Properties predicted by machine learning (not simulated directly):

With ML-RPBE, we obtain for the (001) surface of NiRh5 (P2/m) an adsorption energy of atomic hydrogen at the GGA-RPBE level of -0.38 eV.
With ML-r2SCAN, quasi-harmonic to first order, we obtain for Mg<sub>5</sub>Rh<sub>6</sub>Ag<sub>4</sub>Si<sub>16</sub> (F-43m) a r2SCAN-calculated average linear thermal expansivity at T = 300 K of 11.1 ppm/°C.
Calculations on Ag<sub>2</sub>RhV<sub>2</sub>S<sub>6</sub> (Ibam) with ML-r2SCAN+rVV10 (remark: without LO-TO splitting) yield a top zone-centre optical mode of 427 cm-1.
Calculations on Sb on Se's site in BaAsSe3 (P21/c) (in the growth that favours it most) with ML-r2SCAN+rVV10 with HSE06 band edges (remark: further charges may be stable) yield a defect formation energy at mid-gap of 2.07 eV.
With an ML model of the study of adsorption in HSE06+D4 (starting from r2SCAN's structures), we obtain for the CuCdGeO<sub>4</sub> (110) surface (Imma) a ΔE<sub>ads</sub>(OH) at the HSE06-D4 level of 0.95 eV.
Calculations on Sr<sub>2</sub>CaIn<sub>2</sub>As<sub>4</sub> (C2/m) with ML-r2SCAN and r2SCAN+rVV10 yield a static k value of 21.1.
Calculations on YbBr3 (C2/m) with ML-r2SCAN+U+rVV10 yield a bulk elastic modulus of 15.1 GPa.
Calculations on Bi<sub>4</sub>SbTe<sub>2</sub>S<sub>10</sub>I<sub>4</sub>Cl<sub>3</sub> (P2<sub>1</sub>/c) with ML-r2SCAN+rVV10 yield an average electron effective mass of 1.09 m_e.
With ML-DFT (r2SCAN), we obtain for the Ti<sub>2</sub>SnSi<sub>3</sub> (113) surface (Amm2) a r²SCAN ΔE<sub>ads</sub>(H) of -0.44 eV.
With ML-r2SCAN and r2SCAN+rVV10, we obtain for Cs<sub>8</sub>Zr<sub>6</sub>Bi<sub>2</sub>Se<sub>29</sub>S<sub>2</sub> (P1) a static k value of 10.6.
With ML-DFT (r2SCAN), we obtain for a ScPd/AlGaN<sub>2</sub>(0001) stack an interface energy E<sub>int</sub> of 0.24 J m-2.
Calculations on YAuTe<sub>2</sub> (Pmn2<sub>1</sub>) with ML-r2SCAN and r2SCAN+rVV10 yield a static k value of 20.3.